compound  method  remark  ε_s
melt-quenched amorphous Al₀.₇₅Hf₀.₂₅O₁.₆₂₅  ML-r²SCAN  a learned potential made the glass  11
melt-quenched amorphous Ge₁₆S₁₉Se₆₅  ML-r²SCAN  a learned potential made the glass  7.0
melt-quenched amorphous Ge₀.₃₈Zr₀.₃₈Al₀.₂₄O₁.₈₈  ML-r²SCAN  a learned potential made the glass  13
melt-quenched amorphous Sb₁₄Se₈₀Si₆  ML-r²SCAN  a learned potential made the glass  13